Surrogate-model predictions

Compound	Case	Theory	Remark	E(+2/0) − E_VBM [eV]
monoclinic ZrO2	Be_Zr-Be_i pair	ML-estimated HSE06	shallow levels aren't counted	0.89